Predictions of a model fitted to DFT (not calculations)

[ML-r2SCAN+rVV10] intermetallic Ba3Ag4Sn4 in Immm, No. 71, (105) surface: surface energy per unit area = 0.8 J/m^2
[ML-r²SCAN] Ga2SeO6 in P321, No. 150, (01-11) surface: surface energy per unit area = 1.1 J/m^2
[ML-PBEsol] Ta2Be3Ge (tantalum beryllium germanide) in P63/mmc, No. 194, (11-20) surface: surface energy per unit area = 2.6 J/m^2
[ML-r2SCAN+rVV10] Gd3CBr5 in P-1, No. 2, (001) surface: surface energy per unit area = 0.2 J/m^2
[ML-r2SCAN+D4] gold in P-3m1, No. 164, (0001) surface: surface energy per unit area = 1.0 J/m^2
[ML-r²SCAN] intermetallic TiTaNb2 in Fm-3m, No. 225, (111) surface: surface energy per unit area = 2.4 J/m^2
[ML-r²SCAN] Y25Ni48Ge4Rh3 in P-43m, No. 215, (331) surface: surface energy per unit area = 1.6 J/m^2
[ML-r2SCAN+rVV10] KIn3S5 in R32, (10-10) surface: surface energy per unit area = 0.5 J/m^2